Surrogate-model predictions

| Formula | Method | Remark | Work of separation [J/m²] |
|---|---|---|---|
| Fd-3m TiW(110) [bcc (110)] on P63/mmc Sm(0001) | ML-r2SCAN+rVV10 | - | 3.01 |
| film of orthorhombic Nb₃B₄(001) on orthorhombic MoP₂(021) | ML-r2SCAN+rVV10 | - | 3.75 |
| film of cubic SrSe(100) on orthorhombic MgB₄(101) | ML-r2SCAN+rVV10 | - | 1.08 |
| C2/m CuAl(11-2) on Cmcm VB(111) | ML-r2SCAN+rVV10 | - | 3.24 |
| film of orthorhombic WTe₂(001) on face-centered cubic Pt(110) | ML-r2SCAN+rVV10 | - | 1.7 |
| film of hexagonal Co(0001) on body-centered cubic Mo(110) | ML-r2SCAN+rVV10 | - | 5.13 |
| film of B1 NdTe(100) on cubic RbBr(100) | ML-r2SCAN+rVV10 | this method failed a lab check: work of separation | 0.24 |
| Pm-3m Pd3Sn(100) on Fdd2 Sr3P4(100) | ML-r2SCAN+rVV10 | this method failed a lab check: work of separation | 3.03 |
| Ca(111)–RuO₂(110) (rutile type) interface | ML-r2SCAN+rVV10 | this method has passed no lab check, and failed one on pairs that react | 4 |
| film of body-centered cubic Mo(110) on A15 Nb₃Au(110) | ML-r2SCAN+rVV10 | - | 4.92 |
| film of rhombohedral PdCoO₂(0001) on hexagonal Tm(0001) | ML-r2SCAN+rVV10 | - | 6.53 |
| Ti(0001)–IrSi(011) (MnP type) interface | ML-r2SCAN+rVV10 | this method has passed no lab check, and failed one on pairs that react | 4.7 |
| film of cubic ZrIr₃(100) on tetragonal Si₃Ge(210) [diamond structure (310)] | ML-r2SCAN+rVV10 | this method failed a lab check: work of separation | 4.96 |
| film of tetragonal SrO₂(001) on orthorhombic Ba₂ZnBi₂(010) | ML-r2SCAN+rVV10 | - | 0.52 |
| film of tetragonal CaO₂(001) on orthorhombic Gd₃NbO₇(010) | ML-r2SCAN+rVV10 | - | 1.04 |
| Na(110)–CaO(001) (rock salt type) interface | ML-r2SCAN+rVV10 | this method failed a lab check: a work of adhesion's change between two substrates | 0.29 |
| film of tetragonal MoO₂(101) on orthorhombic LaBO₃(011) | ML-r2SCAN+rVV10 | this method failed a lab check: work of separation | 1.39 |
| Pnnm Ti2Se(010) on P63/mmc Tm(0001) | ML-r2SCAN+rVV10 | - | 3.01 |
| Ce(111)–O-terminated PdCoO₂(0001) (delafossite type) interface | ML-r2SCAN+rVV10 | this method has passed no lab check, and failed one on pairs that react | 5.19 |
| Cmcm TlI(001) on I-42d ZnGeAs2(110) | ML-r2SCAN+rVV10 | - | 0.41 |
| film of monoclinic NbSb₂(10-1) on hexagonal WN(0001) | ML-r2SCAN+rVV10 | - | 2.85 |
| Sr(111)–Al₂O₃(11−20) (corundum structure) interface | ML-r2SCAN+rVV10 | this method failed a lab check: a work of adhesion's change between two substrates | 1.25 |
| Fd-3m TiW(110) [bcc (110)] on P213 ZrOS(110) | ML-r2SCAN+rVV10 | this method failed a lab check: work of separation | 2.62 |
| film of cubic C(100) on spinel MgSc₂S₄(100) | ML-r2SCAN+rVV10 | - | 2.43 |
| film of trigonal Mg₃Sb₂(10-11) on hexagonal Li₃As(10-11) | ML-r2SCAN+rVV10 | - | 1.14 |
| film of body-centered cubic W(100) on cubic Fe₄N(111) | ML-r2SCAN+rVV10 | - | 5.34 |
| Fm-3m ThN(111) on Pnma SrY2O4(100) | ML-r2SCAN+rVV10 | this method failed a lab check: work of separation | 1.31 |
| film of CsCl-type YAg(110) on rhombohedral Y₂C(0001) | ML-r2SCAN+rVV10 | - | 1.81 |
| film of tetragonal WO₃(001) on cubic NaCl(100) | ML-r2SCAN+rVV10 | - | 0.23 |
| film of MgCu2-type YNi₂(100) on cubic LiZn(111) | ML-r2SCAN+rVV10 | - | 2.08 |
| film of cubic GeTe(111) on zircon-type YVO₄(100) | ML-r2SCAN+rVV10 | - | 0.38 |
| film of B2 NdHg(111) on Cu3Au-type HfIr₃(111) | ML-r2SCAN+rVV10 | - | 3.36 |